| crystal | symmetry | system | functional | remark | result |
|---|---|---|---|---|---|
| trigonal ScAgSeS | P3m1 | (112̄0) surface plane | ML-r²SCAN+rVV10 | - | specific surface energy 0.7 J m⁻² |
| orthorhombic Al₂BeSe₄ | Pnma | phosphorus replacing selenium | an ML model of the study of a defect (r²SCAN+rVV10, against HSE06's band edges, with one trapped carrier's self-interaction removed) | further charges may be stable | E_f(defect) at EF = (EV + EC)/2 for the most favorable chemical potentials 0.8 eV |